Surrogate-model predictions

Within ML-predicted DFT-HSE06, a silver-on-aluminum substitution adjacent to a vanadium interstitial defect in α-Al₂O₃ (remark: shallow levels aren't counted) is found to have a trap level E_t − E_v (+2/+1) of 0.98 eV.
Within ML-HSE06, Ga on the Si sublattice and Mn substituting for C on neighbouring sites in 4H-SiC in P63mc (remark: shallow levels aren't counted) is found to have a position of the +2/+1 level above the VBM of 0.78 eV.
Within ML-predicted HSE06, interstitial copper beside boron in place of one hafnium atom in baddeleyite-type HfO2 (remark: shallow levels aren't counted) is found to have a position of the -2/-3 level above the VBM of 5.59 eV.
Within surrogate HSE06, interstitial H next to interstitial Ni in wurtzite GaN in P63mc (remark: shallow levels aren't counted) is found to have a E(+1/-1) − E_VBM of 2.82 eV.
Within ML-estimated HSE06, a complex of W on the Hf sublattice and Li at a site normally held by Hf at nearest-neighbour separation in Hf0.5Zr0.5O2 in hafnia's polar orthorhombic form, with Hf and Zr in alternate (001) planes (remark: shallow levels aren't counted) is found to have a thermodynamic +2/+1 level above the valence band of 0.88 eV.